Estimates, from a fitted model

Columns: ML-estimated Poisson's ratio; ML-estimated volume per atom [Å³]
EuIr | 0.31 22.3
ZnTiPd2Sb2 | 0.33 19.41
Al2Dy2SrS7 | 0.27 22.3
Sc6N5 | 0.21 12.25
Al0.8928B2Ga0.0372 | 0.23 8.66
Co2Ta4C | 0.30 14.03
La2C2N4S | 0.31 16.04
B6W | 0.16 7.73